At the ML-r²SCAN+rVV10 with HSE06 band edges level, monolayer α-In2Se3 (octahedral In down) in contact with ZrSiS (remark: this method failed a lab check) shows an electron barrier of -0.18 eV.